# A fitted model's guesses for materials that may not exist (not calculations)

compound & symmetry & system & theory & remark & result \\
\hline
P$_2$ScAs & Fm$\bar{3}$m & - & ML-r²SCAN & - & compression modulus 96 GPa \\
BaHfWO$_6$ & P$\bar{1}$ & (01$\bar{1}$) slab & ML-r2SCAN+rVV10 & - & ionization potential (IP) 6.77 eV \\
K$_2$NiSnSe$_4$ & I4/mcm & - & ML-r2SCANh & - & static dielectric constant 8.7 \\
ordered CuAlTe$_{0.5}$S$_{1.5}$ & C2 & interstitial H & an ML model of the study of a defect (r2SCAN, against HSE06's band edges) & further charges may be stable & defect formation energy (DFE) with E$_F$ at the center of the band gap, under defect-favoring growth conditions 1.65 eV \\